About these data: all values are estimated by a machine-learned model of the named method and are neither calculated nor measured. Some random noise has been added.

Note that the ML-estimated HSE incremental interstitial binding energy for interstitial Pt bound to a single Se2V defect in α-germanium (remark: all defects neutral) is 2.73 eV.
Density functional theory with ML-estimated HSE puts the binding energy of the complex (neutral pair from neutral constituents, energy cost of separating the pair) for Be on Ge's site next to Re on Ge's site in diamond-cubic Ge (Fd-3m) at about 0.12 eV.
We consider Na substituting for Ge paired with the Sc interstitial (Na_Ge–Scᵢ) in zinc-blende Si₀.₅Ge₀.₅ (an ordered alloy), for which the ML-estimated HSE Eb for neutral pair from neutral constituents (positive if bound) is 3.1 eV.
If ML-estimated HSE is used for Si-site Cr next to Ge-site Sr (Cr_{Si}–Sr_{Ge}) in zinc-blende Si₀.₅Ge₀.₅ (ordered alloy phase), the resulting binding energy (positive if they attract) (between neutral defects) is 2.5 eV.
If you need the binding energy Eb (energy cost of separating the pair) for neutral pair from neutral constituents for Y on Si's site next to interstitial Cu in diamond cubic Si (Fd-3m), ML-estimated HSE gives 1.9 eV.
ML-estimated HSE | Cu on the Ge site next to an interstitial Al atom (Cu$_{Ge}$–Al$_{i}$) in zinc blende SiGe (an ordered alloy) | pairing energy for neutral defects (isolated defects minus complex) | 3.3 eV
With exchange and correlation described by ML-estimated HSE, the binding energy (positive if they attract) (between neutral defects) for Cu on Si's site next to Sc on Si's site in zinc-blende SiGe (F-43m, an ordered alloy) is 0.6 eV.
With exchange and correlation described by ML-estimated HSE, the pairing energy for neutral defects (energy released on pairing) for an O–Pt defect pair (Oᵢ–Pt_Ge) in zinc blende SiGe (long-range-ordered alloy) is 0.65 eV.
Estimated interstitial binding energy (relative to the existing neutral cluster and a distant neutral interstitial, positive if bound) for a single W interstitial attached to the vacancy-centred C3V cluster in elemental silicon-I (ML-estimated HSE): about 3.8 eV.
ML-estimated HSE pair binding energy for neutral pair from neutral constituents (> 0 is attractive) for Ca on Si's site next to Zn on Si's site in diamond cubic Si (Fd-3m): 1.9 eV.
The interstitial trapping energy (energy before capture minus energy after, neutral charge states throughout) that ML-estimated HSE assigns to an extra Co atom between lattice sites held at a single C4V defect in diamond-cubic Ge (Fd-3m) is 1.7 eV.
If you need the binding energy of the complex (positive if bound) for neutral pair from neutral constituents for a Li-for-Ge substitution next to a Mn-for-Ge substitution in zinc-blende Si0.5Ge0.5 (F-43m, cubic, alloy in an ordered configuration), ML-estimated HSE gives about 1.1 eV.
The table lists the ML-estimated HSE incremental binding energy (separate cluster and interstitial minus the combined complex, all neutral) for an interstitial Mo atom bound to a complex of one vacancy and one Be on adjoining lattice sites in diamond cubic silicon as 3.0 eV.
Next is a substitutional lanthanum atom paired with an interstitial tantalum atom in Si, where ML-estimated HSE puts the complex binding energy for neutral pair from neutral constituents (energy released on pairing) at 2.7 eV.
For reference, the ML-estimated HSE complex binding energy (positive means attraction) for neutral defects for an Ag–Nb defect pair (Ag_i–Nb_i) in diamond cubic Si is 0.46 eV.
Based on ML-estimated HSE, the binding energy Eb for neutral pair from neutral constituents (positive if bound) for Ag_{Ge}–Se_{Si} in zinc-blende Si0.5Ge0.5 (an ordered alloy) is estimated at 2.0 eV.
In this work, the binding energy (positive if they attract) (between neutral defects) for the Nb-Sn pair (NbSi–SnSi) in Si-I at the ML-estimated HSE level is about 0.5 eV.
Turning to substitutional Se adjacent to substitutional W in Si-I, the ML-estimated HSE binding energy Eb (neutral pair from neutral constituents, positive means attraction) amounts to about 1.62 eV.
